Machine-learning estimates, not calculations

1. bixbyite Y2O3, Sn_Y-H_i complex: estimated HSE06 complex binding energy for total charge +2 -0.02 eV
2. monoclinic HfO2 (P21/c), one O atom in an interstitial position with Lu occupying one Hf site as its nearest neighbour: estimated HSE06 reaction energy gain for Lu_Hf(-1) + O_i(-2) → Lu_Hf–O_i(-3) -0.13 eV
3. α-quartz SiO2, Cd_Si substitutional defect and a single B atom replacing Si on neighbouring sites: ML-predicted HSE06 binding energy (positive if they attract) (B_Si(-1) + Cd_Si(-2) → B_Si–Cd_Si(-3)) -1.57 eV
4. rutile GeO2, +1 state of Cr in interstitial configuration: surrogate r2SCAN kinetic barrier to long-range diffusion 0.66 eV
5. 4H-SiC (P63mc), nearest-neighbor pair of a K_i interstitial and substitutional W on the C sublattice: ML-HSE06 complex binding energy, W_C(0) + K_i(+1) + e⁻ → W_C–K_i(0) 0.46 eV
6. beta-Ga2O3 (C2/m), Sn_Ga-Fe_i complex: ML-estimated HSE06 binding energy for E_F pinned at the conduction band's bottom 0.01 eV
7. cuprite Cu2O, Si_int carrying total charge +4: ML-estimated HSE06 migration barrier 1.14 eV
8. litharge-type SnO, Sr_Sn-Li_i pair: ML-estimated HSE06 stabilization energy of the pair in Sr_Sn(0) + Li_i(+1) → Sr_Sn–Li_i(+1) 0.07 eV
9. germanium, nearest-neighbor pair of a Be_i interstitial and palladium replacing a germanium atom: ML-HSE06 binding energy at E_F = the valence band's top 0.72 eV
10. cubic BN, Ca on B moving with a neighbouring V_B, q = -4: estimated r2SCAN kinetic barrier to long-range diffusion 3.43 eV
11. Si-I, Co_i-Ni_i complex: estimated HSE06 pair binding energy (Co_i(+1) + Ni_i(0) → Co_i–Ni_i(+1)) 0.11 eV
12. SnO2 (P42/mnm), W_int in charge state +5, rutile: estimated r2SCAN activation energy for migration 1.44 eV
13. ZrO2 (P21/c), migration of interstitial Nb, monoclinic, charge +2: ML-predicted r2SCAN kinetic barrier to long-range diffusion 2.57 eV
14. zinc-blende GaP, C in interstitial configuration, q = -1: ML-predicted HSE06 migration enthalpy 1 eV
15. 2H-AlN, As occupying one N site next to substitutional Y on the Al site: ML-predicted HSE06 binding energy in the neutral charge state -0.19 eV
16. TiO2 (I41/amd), P_O with a neighbouring V_O with charge +1, anatase: ML-r2SCAN kinetic barrier to long-range diffusion 2.1 eV